Approximate values from a learned model for materials that may not exist (not calculations).

LaAlO₃(10−14)–La(111) interface / ML-r2SCAN+rVV10 with HSE06 band edges / electron barrier 0.9 eV
RbCu(OH)4 in C2/m / ML-r2SCAN+rVV10 / formation energy -1.1 eV per atom